Neural-network predictions for real and hypothetical materials (not calculations)

ML-r2SCAN meta-GGA predicts that Hf15TaGe16 in Cm has a plasma frequency of 2.59 eV. ML-r2SCAN meta-GGA predicts that CoBi3 in P21/m has a plasma frequency of 3.27 eV. ML-r2SCAN meta-GGA gives Mg2SnAuGa in P21/m a plasma frequency of 4.98 eV. ML-r2SCAN meta-GGA predicts that Au2ZnV in Fm-3m has a plasma frequency of 4.56 eV. ML-r2SCAN meta-GGA predicts that RuOs3 in Pmmn has a plasma frequency of 7.16 eV. ML-r2SCAN meta-GGA predicts that YbFe6Ga6 in P6/mmm has a plasma frequency of 2.69 eV. ML-r2SCAN meta-GGA gives NaCaSi4 in R3m a plasma energy in r2SCAN of 4.03 eV. ML-r2SCAN meta-GGA predicts that ScRhSb2 in Pnma has a plasma energy in r2SCAN of 2.57 eV. ML-r2SCAN meta-GGA gives CaYMgAl in P4/mmm a plasma frequency of 3.44 eV. ML-r2SCAN meta-GGA gives YMnCr4Si2 in Fm-3m a plasma frequency of 2.36 eV. ML-r2SCAN meta-GGA predicts that HfCa14Ta in Amm2 has a plasma frequency of 1.82 eV. ML-r2SCAN meta-GGA predicts that Cr6OTi3 in R3 has a plasma frequency of 1.72 eV.